Neural-network predictions for materials that may not exist:

When amorphous Dy$_{0.9}$Si$_{0.1}$O$_{1.55}$/Si is calculated with ML-r2SCAN with hybrid band edges (remark: a learned potential made the glass; this method failed a lab check; 4f levels left out), the conduction band offset (insulator relative to the semiconductor) is 1.72 eV.

We ran ML-QSGW on Nowotny chimney-ladder Tc$_4$Si$_7$ and found that its predicted energy band gap is 1.08 eV.

When CaTiO3 (C2/c) is calculated with ML-HSE, the formation energy is -3.21 eV atom⁻¹.

We ran ML-HSE on antisite sulfur on the cadmium sublattice (SCd) in ordered Cd$_{0.5}$Zn$_{0.5}$S (I$\bar{4}$2d) (remark: further charges may be stable) and found that its (0/-) CTL above the VBM is 1.87 eV.